| Compound | Space group | Theory | Remark | Result |
|---|---|---|---|---|
| trigonal BaLa₄Ti₄O₁₅ | P3̄c1, trigonal | ML-DFT (r2SCAN) | - | low-frequency dielectric constant 84 |
| Pb (111) deposited on TiAl-terminated Ti₃AlC (001) | - | ML-r2SCAN+rVV10 | this method failed a lab check | W_sep 1.62 J m-2 |
| triclinic Mg₂HgTe₂Se | P1̄, triclinic | ML-hybrid DFT (HSE06) | - | estimated band-gap energy 2.04 eV |
| (In₂O₃)₀.₂₉₉(ZnO)₀.₂₉₉(WO₃)₀.₂₃₄(SnO₂)₀.₁₆₉ glass | - | ML-r2SCAN+rVV10 | a learned potential made the glass | E-modulus 93 GPa |
| orthorhombic Hf₆Ta₉Cu₈PtRh₃ | Pca2₁, orthorhombic | ML-DFT (r2SCAN) | - | compression modulus 187 GPa |
| Ni2MnGeO6 | P1 | ML-hybrid DFT (HSE06) | - | estimated band-gap energy 2.30 eV |
| trigonal Zn₂NiI₆ | P3̄1m, trigonal | ML-r2SCAN+U+rVV10 | - | effective mass (holes) 1.30 m₀ |
| B₀.₆₁Si₀.₃₉O₀.₆₇₈N₀.₆₇₈ glass | - | ML-r2SCAN with HSE06's shift | a learned potential made the glass; this method failed a lab check | estimated optical band gap Eg from the Tauc plot 4.88 eV |